Estimates, from a fitted model

For each compound: ML-estimated Debye temperature θ_D [K]; ML-estimated hardness [GPa]; ML-estimated bulk modulus [gigapascals]
Cu₈.₂₂₉Pd₁.₅₄₅Sc₀.₀₈Sn₃.₁₄₆ | 279 5.2 119
LaZnSi₃ | 380 5.7 86
Mo₃Nb₇ | 324 2.93 199
Ba₂H₆Ir | 244 2.34 40.7
Al₅V₄ | 569 6.1 133
Cu₃MnN | 331 4.84 126
BaReH₄ClO₆ | 229 1.53 25.7
Na4Sn5O12 | 471 4.80 119
GeCu₂ | 317 4.33 122
YGePd2 | 227 4.39 119
Ca₂S₃(SbO)₂ | 252 1.90 40.9
Li₂Zr₃P₃Ti₃N₁₁ | 636 13.1 158
CaCr₂As₂ | 274 3.85 66
O₃ZnZr | 503 9.0 176
DyNi₀.₇₄Bi₀.₅₂₈Si₁.₂₃₂ | 295 5.1 100
Y₆RuSb₂ | 246 3.86 64
SrBPd₃ (Pm-3m, cubic) | 242 4.13 116
Rh₀.₉₉Pd₀.₀₁ | 494 0.93 268
YbSiPt3 | 216 6.0 173
Cr₀.₅Ru₀.₅ | 431 4.29 233
As0.101Al0.909Co0.495Ni0.495 | 511 8.1 168
Nb₂Ge₀.₁As₀.₉C | 501 5.5 216
MnSi₂ (P6₂22, hexagonal) | 760 11.5 159
Er2SiS5 | 299 4.02 69